To the reader: each result here is what a machine-learned model estimates the named functional would give, not a calculation or measurement. Some random noise has been added.

The ML-predicted HSE06 result for the vacancy-dopant cluster binding energy (amount by which the neutral cluster lies below all its isolated neutral parts) of a single TeSn3V defect in diamond cubic Si is about 5.30 eV.
The value we adopt for the ML-predicted HSE06 pair binding energy (positive = bound) for neutral pair from neutral constituents of the Ta_Si-Na_i associate in silicon is 1.63 eV.
The ML-predicted r2SCAN functional places the interfacial dopant segregation energy for a single Zn atom replacing Ge sitting between the Yb film and the Ge(110) surface (remark: an idealized interface) at -1.1 eV.
For the v_Zn-Au_i complex in ZnTe (zinc telluride) (F-43m), the E_bind (neutral defects, energy cost of separating the pair) at the ML-predicted HSE06 level of theory is 2.6 eV.
Within ML-predicted HSE06, the pair binding energy for neutral pair from neutral constituents (positive = bound) for Hf on Si's site next to Pt on Si's site in diamond cubic Si (Fd-3m) comes to 1.7 eV.
In the ML-predicted r2SCAN description of the TiN(001)/Y2O3(110) boundary decorated with 2.5 atoms/nm² of N (remark: not checked against measurements), the relaxed separation energy per unit area is 1.2 J/m^2.
The pair binding energy for O at a site normally held by Se adjacent to the Pt adatom in 1L-WSe2 (remark: all defects neutral), according to ML-predicted HSE06, is 0.3 eV.
ML-predicted HSE06 puts the neutral-pair binding energy (positive when the pair is more stable than its separate neutral parts) for one In atom in place of a host W atom immediately neighbouring one Ti atom adsorbed on the sheet in 1L-WS2 at 2.6 eV.
For a system consisting of a Nb-on-Ge substitution complexed with an interstitial Cr atom in zinc-blende SiGe (F-43m, chemically ordered alloy), the ML-predicted HSE06 binding energy (positive if they attract) (between neutral defects) is 2.2 eV.
What does ML-predicted HSE06 give for the association energy (neutral pair from neutral constituents, positive = bound) of the niobium interstitial next to lithium at the germanium position in zinc-blende Si0.5Ge0.5 (ordered alloy phase)? 2.7 eV.
The ML-predicted HSE06 data give the incremental binding energy (separate cluster and interstitial minus the combined complex, all neutral) for a dopant-vacancy complex of composition Te2V in diamond cubic Si (Fd-3m) with an interstitial Al atom attached as about 3.56 eV.
When Sc(Ga)–Se(Sb) in GaSb (gallium antimonide) is treated with ML-predicted HSE06, the binding energy Eb for neutral pair from neutral constituents (positive = bound) is 1.1 eV.
